crystal & space group & case & theory & remark & result \\
\hline
Zr3Co on AlN(000-1) & - & - & ML-r2SCAN with HSE06 band edges & this method failed a lab check & electron injection barrier 1.53 eV \\
P213 PdGa(110)/Fm-3m PbS(100) junction & - & - & ML-r2SCAN+rVV10 & this method failed a lab check & separation work 1.04 J m-2 \\
a-S-Ge-Si (25 at.% Ge and 17 at.% Si, balance S) & - & - & ML-HSE06 hybrid DFT & a learned potential made the glass & estimated band gap excluding tail states 2.77 eV \\
interface of Sr0.5Pb0.5SnO3 with CaZr0.75Sn0.25O3 (substrate: Ba0.5Pb0.5Hf0.5Ti0.5O3(001)) & - & - & an ML model of a dielectric-dependent hybrid + SOC & this method failed a lab check & conduction band discontinuity ΔEc (positive if higher in the second layer) 2.13 eV \\
Pnma CaZrO3(010) on a F-43m CdTe(110) substrate & - & - & ML-r2SCAN+rVV10 with HSE06 band edges & - & valence band discontinuity ΔEv (positive if higher in the film) -2.50 eV \\
CaPt2Zn4 & P42/mnm & neutral Zn vacancy, under zinc-rich conditions & ML-DFT (PBEsol) & - & ΔEf 1.32 eV \\
Sr8Ca13Mg3Rh12 & Cmmm & - & ML-r2SCAN meta-GGA & - & B0 38.9 GPa \\
amorphous silicon lanthanum aluminum oxide (La/(Si+La+Al) = 0.06, Al/(Si+La+Al) = 0.05) & - & - & ML-r2SCAN+rVV10 & a learned potential made the glass & formation energy per atom (E_form) -3.03 eV/atom \\
Fe3Ga2TiO8 & R-3m & neutral O vacancy, under oxygen-rich conditions & ML-r2SCAN meta-GGA & - & ΔEf 4.62 eV \\
Fm-3m Na2O(111) on R-3m Ba3P2O8(0001) & - & - & ML-r2SCAN+rVV10 with HSE06 band edges & - & valence band discontinuity ΔEv (positive if higher in the film) 1.59 eV \\
Ti2Mn3Si & P63/mmc & - & ML-r2SCAN meta-GGA & - & B0 115 GPa \\
Y2Mg3SeS5 & Pccn & - & ML-r2SCAN meta-GGA & - & average electron effective mass 0.62 m₀ \\
Al0.25Ga0.75Sb/GaAs0.0625Sb0.9375 on Al0.375Ga0.625Sb(001) & - & - & ML-HSE06 + SOC & this method failed a lab check & valence band discontinuity ΔEv (positive if higher in the first layer) -0.12 eV \\
CaHg2F6 & P-1 & interstitial F, in the growth that favours it most & ML-r2SCAN+rVV10 with HSE06 band edges & further charges may be stable & defect formation energy at mid-gap 1.23 eV \\
TlTe2Br7(001) & P-1 & from the bulk band edges & ML-HSE06 hybrid DFT & - & VBM depth below vacuum 6.91 eV \\
Se in Cu at 900 K & - & - & ML-r2SCAN meta-GGA & - & free energy change per solute atom on segregation from the bulk to grain boundaries -0.78 eV \\
amorphous aluminum silicon lanthanum oxide (Si/(Al+Si+La) = 0.41, La/(Al+Si+La) = 0.11) & - & - & ML-r2SCAN meta-GGA & a learned potential made the glass & formation energy per atom (ΔEf) -3.11 eV/atom \\
In2AlP3 & I-4m2 & Sn replacing In & an ML model of the study of a defect (r2SCAN, against HSE06's band edges) & further charges may be stable & defect formation energy at mid-gap under the most favorable growth conditions 0.08 eV \\
SrTe3S6 & Cmc21 & Sr on Te's site, in the growth that favours it most & ML-r2SCAN+rVV10 with HSE06 band edges & further charges may be stable & defect formation energy at mid-gap 1.25 eV \\
LaAuCo3 & I4mm & - & ML-r2SCAN meta-GGA & - & ρ(300 K) 33.1 μΩ cm \\
Sc13Ga15Ag2Ge6Pt3 & P-62m & - & ML-r2SCAN meta-GGA & - & estimated Eg 0.00 eV \\
BiSb24As7Se48 & Cm & - & ML-r2SCAN+D4 & - & B0 23.3 GPa \\
BaO-terminated BaTiO3(001) with a CuAu(101) overlayer & - & - & ML-r2SCAN+rVV10 & this method failed a lab check & ideal work of separation (W_sep) 0.64 J m-2 \\
interface of Zn0.3125Cd0.6875Se with In0.5Al0.5Sb (substrate: ZnTe(001)) & - & - & ML-HSE06 + SOC & this method failed a lab check & conduction band discontinuity ΔEc (positive if higher in the second layer) 0.95 eV \\